Estimated by a model fitted to DFT

ML-HSE06 run on α-Al2O3, W_Al-Na_Al complex (remark: shallow levels aren't counted) finished: E(2+/1+) - E_VBM = 0.32 eV
surrogate HSE06 run on InP, V_P-F_P complex (remark: shallow levels aren't counted) finished: E(3+/2+) - E_VBM = 0.47 eV
estimated HSE06 run on monoclinic HfZrO4 (space group Pc, monoclinic), Mn_i-F_i complex, an ordered alloy finished: association energy (F_i′ + Mn_i• -> (F_i–Mn_i)×, energy cost of separating the pair) = 0.49 eV
estimated HSE06 run on molybdenite (MoS2) (space group P6_3/mmc, hexagonal), Mn_i-P_S complex finished: association energy (neutral pair from neutral constituents, energy cost of separating the pair) = 2.08 eV